Estimated by a model fitted to DFT

ML-r2SCAN+rVV10 predicts that rhombohedral NaErS2(10-14) on a tetragonal TeO2(100) substrate has a separation work of 0.66 J/m².

ML-r2SCAN+rVV10 gives Fm-3m LaH2(111) on Pnma BaI2(001) (remark: this method failed a lab check: work of separation) a separation work of 0.53 J/m².

ML-r2SCAN+rVV10 predicts that tetragonal TiAlN2(001) [rock salt (100)] on a tetragonal BaTiO3(100) substrate (remark: this method failed a lab check: work of separation) has a separation work of 3.82 J/m².

ML-r2SCAN+rVV10 predicts that α2-Ti3Al(0001) on an antiperovskite Ti3InN(111) substrate has a separation work of 4.71 J/m².

ML-r2SCAN+rVV10 gives I4/mmm KAgO(101) on Pnna SnWO4(010) a separation work of 0.84 J/m².

ML-r2SCAN+rVV10 predicts that Be(0001) on top of ReB2(11−20) (rhenium diboride type) (remark: this method has passed no lab check, and failed one on pairs that react) has an ideal work of separation (W_sep) of 4.33 J/m².

ML-r2SCAN+rVV10 gives Fm-3m PtIn2(110) on P63/mmc GaSe(0001) (remark: this method failed a lab check: work of separation) a separation work of 0.36 J/m².

ML-r2SCAN+rVV10 predicts that P6/mmm YCu5(10-10) on P4/mmm BaNb4O6(001) has a separation work of 2.12 J/m².

ML-r2SCAN+rVV10 predicts that cubic LaH2(111) on a MAX-phase Ti2GaN(0001) substrate has a separation work of 2.24 J/m².

ML-r2SCAN+rVV10 gives cubic CdTe(110) on a cubic BaO(100) substrate a separation work of 0.43 J/m².

ML-r2SCAN+rVV10 gives mullite-type Bi2Al4O9(010) on a cubic KHgF3(110) substrate a separation work of 0.37 J/m².

ML-r2SCAN+rVV10 predicts that Ni(001) on top of NbB(111) (CrB type) (remark: this method has passed no lab check, and failed one on pairs that react) has an ideal work of separation (W_sep) of 4.59 J/m².